Machine-learning estimates, not calculations

At the estimated r2SCAN+rVV10 level, lanthanum(001) bonded to Li-terminated lithium aluminate (101) (remark: this method failed a lab check: a work of adhesion's change between two substrates) shows a work of separation W_sep of 0.79 J m⁻².